README: all listed values are machine-learned estimates of what the stated method would give and should not be cited as calculations or measurements. Some random noise has been added.

For Cd on Ge's site next to interstitial W in zinc-blende SiGe (F-43m, an ordered alloy), the surrogate HSE binding energy (positive if they attract) (between neutral defects) is about 1.8 eV.
Turning to a Na-for-Ti substitution next to Co in an interstitial position in tetragonal strontium titanate, the surrogate HSE E_bind (isolated defects minus complex) for neutral pair from neutral constituents amounts to 3.9 eV.
[surrogate HSE] The pair binding energy (energy of the isolated neutral defects minus that of the neutral pair) for a defect pair in MoTe2 monolayer with the F_Mo substitutional defect next to one C atom in place of a host Mo atom is 2.0 eV.
In the surrogate HSE description of interstitial Ti next to interstitial W in 2H-WSe2 (P63/mmc), the binding energy (positive if they attract) (between neutral defects) is 1.5 eV.
For carbon incorporated on the fluorine sublattice next to interstitial nickel (C_F–Ni_i) in cubic CaF2, the E_bind for neutral pair from neutral constituents (energy released on pairing) at the surrogate HSE level of theory is 5.4 eV.
Estimated bulk-to-interface transfer energy (dopant energy at the best interface site minus that in the semiconductor) for the As-on-Ge substitution sitting between the Lu3Si5 film and the Ge(111) surface (remark: an idealized interface) (surrogate r²SCAN): -1.6 eV.
The table lists the surrogate r²SCAN+rVV10 separation energy per unit area (after relaxation, impurity kept on the side that minimizes the energy) for a film of Mo(110) on Ni2Si(100) (Co2Si structure) with 11.6 S atoms per square nanometre at the interface (remark: this method has passed no lab check, and failed one on pairs that react) as 1.3 J/m^2.
The binding energy (positive if they attract) (between neutral defects) obtained with surrogate HSE for the bromine–fluorine complex (Br$_{\mathrm{Si}}$–F$_{\mathrm{i}}$) in zinc-blende Si$_{0.5}$Ge$_{0.5}$ (alloy in an ordered configuration) is about 1.73 eV.
Our surrogate HSE estimate of the trap binding energy (last interstitial only, all species neutral, positive if trapped) for an interstitial Mo atom trapped by the Sn4V cluster in silicon-I is about 1.7 eV.
The short answer is that the surrogate HSE binding energy Eb (positive means attraction) for neutral pair from neutral constituents for a nearest-neighbor Te(O)–Cᵢ pair in ferroelectric orthorhombic HfO₂ is about 1.2 eV.
The best-site segregation energy for an interstitial W atom at the interface of Pb on SiGe(110) (remark: an idealized interface), according to surrogate r²SCAN, is -0.8 eV.
In the surrogate HSE description of the W_i defect attached to a single B4V defect in diamond-cubic Ge (Fd-3m), the interstitial detachment energy (cost of moving the added interstitial far from the cluster, all species neutral) is 4.9 eV.
For the relaxed work of separation (impurity left on the energetically preferred surface) for the Cu(111)-on-Li2SiO3(100) (lithium metasilicate structure) interface carrying an amount of F equivalent to 0.62 ML (remark: not checked against measurements), the surrogate r²SCAN value is about 0.6 J/m^2.
For the relaxed work of separation (impurity left on the energetically preferred surface) for Tl(0001) on Ga2O3(100) (β-gallia structure) with 12.1 atoms/nm² of O between them (remark: not checked against measurements), the surrogate r²SCAN value is 0.1 J/m^2.
Applied to the niobium–bromine complex (Nb_Zn–Br_S) in zincblende zinc(II) sulfide (F-43m), surrogate HSE gives the pairing energy (neutral defects, energy released on pairing) as about 0.1 eV.
For a system consisting of diamond-cubic Ge (Fd-3m) containing a single Zr interstitial attached to the dopant-decorated vacancy C3V (remark: all defects neutral), the surrogate HSE incremental interstitial binding energy is about 5.7 eV.
Using surrogate HSE, we find that the binding energy of the complex (neutral defects, isolated defects minus complex) for Au on Ge's site next to Bi on Ge's site in diamond-cubic Ge (Fd-3m) is 0.7 eV.
Turning to the AuSn/Si(110) heterointerface hosting one Zr atom in an interstitial position (remark: an idealized interface), the surrogate r²SCAN dopant segregation energy (positive if the dopant prefers the semiconductor interior to every interface site) amounts to -2.1 eV.
